Surrogate-model predictions

diamond cubic Si (Fd-3m), one In atom in place of a host Si atom paired with one Zn atom in place of a host Si atom at nearest-neighbour distance
functional: surrogate HSE06
defect-pair binding energy for In_Si(0) + Zn_Si(0) → In_Si–Zn_Si(0): 1.47 eV